Estimated by a model fitted to DFT

estimated HSE06 gives Lu on Ga's site next to Si on Ga's site in wurtzite GaN a binding energy (attraction positive) for Lu_Ga(0) + Si_Ga(+1) → Lu_Ga–Si_Ga(+1) of 0.12 eV.
ML-HSE06 predicts that the V_O defect in the first coordination shell of one Cd atom in place of a host Hf atom in monoclinic HfO2 has a stabilization energy of the pair in Cd_Hf(0) + v_O(+2) → Cd_Hf–v_O(+2) of 1.06 eV.
ML-r2SCAN predicts that Y migration by the vacancy mechanism in SiC (space group P63mc) (4H, on Si's site, paired with a vacancy of Si, charge -2) has an activation energy for migration of 3.68 eV.
ML-HSE06 predicts that a single Li atom replacing Si directly beside Zr on the Si sublattice in α-quartz SiO2 has a fixed-charge binding energy for Li_Si(+1) + Zr_Si(0) → Li_Si–Zr_Si(+1) of 1.64 eV.
ML-predicted HSE06 gives P on Hf's site next to Si on O's site in HfZrO4 (space group Pc) (an ordered alloy) a complex binding energy, P_Hf(+1) + Si_O(0) → P_Hf–Si_O(+1) of 2.5 eV.
ML-estimated HSE06 predicts that phosphorus replacing an oxygen atom paired with a vacancy on the aluminum site in corundum (Al2O3) (remark: shallow levels aren't counted) has a thermodynamic -1/-2 level above the valence band of 3.49 eV.
ML-predicted HSE06 predicts that a complex of the Ag_Ga substitutional defect and one Ag atom in place of a host Ga atom at nearest-neighbour separation in β-Ga2O3 (remark: shallow levels aren't counted) has a ε(-3/-4) − E_V of 2.93 eV.
ML-predicted HSE06 gives substitutional Cd on the In sublattice paired with Mn replacing an In atom in zinc-blende InP (space group F-43m) (remark: shallow levels aren't counted) a ε(+1/0) measured down from the conduction band edge of 1.33 eV.
surrogate r2SCAN predicts that interstitially diffusing Cd, q = +2 in ZrO2 (tetragonal) has a long-range migration barrier of 1.79 eV.
estimated HSE06 gives Mg on the Si site beside substitutional La on the Si sublattice in β-Si3N4 (remark: shallow levels aren't counted) a transition level above valence band (-2/-3) of 2.79 eV.
estimated HSE06 predicts that Sc on Si's site next to interstitial Li in zircon (ZrSiO4) has a binding energy for Sc_Si(0) + Li_i(+1) → Sc_Si–Li_i(+1) of 0.35 eV.
ML-HSE06 gives C on O's site next to a vacancy of O in litharge-type SnO a fixed-charge binding energy (q = 0) of 0.55 eV.
ML-HSE06 gives the In-on-Ge substitution immediately neighbouring Pd substituting for Ge in germanium an energy gain upon In_Ge(-1) + Pd_Ge(0) → In_Ge–Pd_Ge(-1) of 0.44 eV.
ML-predicted HSE06 predicts that the 1NN complex of one B atom in place of a host La atom with a single O interstitial in hexagonal La2O3 (remark: shallow levels aren't counted) has an energy of the 0/-2 transition below the conduction band bottom of 3.38 eV.
surrogate HSE06 gives the Zn-on-Ga substitution in the first coordination shell of the Se_O substitutional defect in crystalline InGaZnO4, with Ga and Zn ordered in rows (remark: shallow levels aren't counted) a 0/-1 charge-state transition energy above the VBM of 1.54 eV.
ML-estimated HSE06 predicts that the nearest-neighbour configuration of one As atom in place of a host N atom and Ge on the Al sublattice in wurtzite AlN has a binding energy (positive if they attract) (As_N(0) + Ge_Al(+1) → As_N–Ge_Al(+1)) of 0.43 eV.
ML-predicted HSE06 gives the Ga_Sn-Mo_Sn pair in rutile SnO2 a binding energy (positive if they attract) (Ga_Sn(-1) + Mo_Sn(+2) → Ga_Sn–Mo_Sn(+1)) of 1.07 eV.
estimated HSE06 predicts that a single Ag atom replacing Si immediately neighbouring a single Ni atom replacing Si in zinc-blende SiGe (an ordered alloy) (remark: shallow levels aren't counted) has a transition level for +1/0 relative to the VBM of 0.09 eV.
ML-HSE06 gives substitutional rhenium on the gallium sublattice next to substitutional tin on the gallium sublattice in zinc-blende GaAs (space group F-43m) a fixed-charge binding energy (q = +1) of 0.09 eV.